Machine-learning estimates, not calculations

formula	space group	system	theory	remark	result
Al2O3	C2/m	Li_Al + V_Al complex in the -5 charge state, θ-phase	ML-estimated HSE06	-	migration barrier 2.22 eV
3C-SiC	-	Ta on the Si site paired with a Si vacancy in the 0 charge state	surrogate r2SCAN	-	energy barrier for diffusion (excluding formation) 4.38 eV
polar orthorhombic HfO2	-	nearest-neighbour pair of a vacancy left by a missing O atom and interstitial Cu	ML-predicted HSE06	-	binding energy with the Fermi level at the host's own trapped hole's level -0.58 eV
zinc-blende Si0.5Ge0.5	-	defect pair of substitutional vanadium on the germanium site and substitutional oxygen on the germanium site, modeled as an ordered alloy	ML-HSE06 hybrid DFT	-	binding energy of the complex (O_Ge^+ + vanadium_Ge^- -> (O_Ge–vanadium_Ge)^0, isolated defects minus complex) 0.74 eV
fluorite CeO2	-	one Y atom in place of a host Ce atom adjacent to a single Li atom replacing Ce	surrogate HSE06	-	binding energy (attraction positive) for Li_Ce(-1) + Y_Ce(-1) → Li_Ce–Y_Ce(-2) 0.49 eV
C-type Y2O3	-	extra Li atom between lattice sites in the first coordination shell of Ca substituting for Y	ML-predicted HSE06	-	binding energy at E_F = mid-gap 0.47 eV
rock-salt MgO	-	V_Mg defect paired with Br occupying one O site at nearest-neighbour distance	ML-predicted HSE06	-	binding energy (positive if they attract) (Br_O(+2) + v_Mg(+1) → Br_O–v_Mg(+3)) 3.48 eV
Y3Al5O12	Ia-3d	migration of interstitial Ta, garnet, charge +3	ML-r2SCAN	-	migration barrier 1.29 eV
rutile SnO2	-	Ag on the Sn sublattice next to Zr occupying one Sn site	ML-HSE06	shallow levels aren't counted	+1/0 level, VBM-referenced 0.51 eV
monoclinic ZrO2	-	Al-on-Zr substitution immediately neighbouring a single P atom replacing Zr	estimated HSE06	-	neutral-state association energy 4.18 eV
HfZrO4	Pc	Mg on the Zr sublattice as a nearest neighbour of substitutional Si on the Hf site, an ordered alloy	ML-HSE06	-	charge-conserving binding energy for Mg_Zr(-2) + Si_Hf(-1) → Mg_Zr–Si_Hf(-3) 0.12 eV
cubic Sc2O3	Ia-3	Ge on Sc's site next to interstitial H	surrogate HSE06	shallow levels aren't counted	transition level above valence band (0/-2) 4.49 eV
germanium	-	1NN complex of Li substituting for Ge with a single Be atom replacing Ge	ML-HSE06	shallow levels aren't counted	thermodynamic charge transition level (-2/-3) from the valence band 0.43 eV
bixbyite In2O3	-	interstitial Cr, q = +1	estimated HSE06	-	migration barrier 0.94 eV
AlN	-	substitutional O on the N sublattice diffusing with a N vacancy carrying total charge +4, wurtzite	ML-predicted r2SCAN	-	migration enthalpy 2.41 eV
β-Ga2O3	-	complex of carbon on the gallium site and substitutional carbon on the oxygen sublattice	estimated HSE06	-	binding energy (positive if they attract) (C_Ga(+1) + C_O(0) → C_Ga–C_O(+1)) 2.09 eV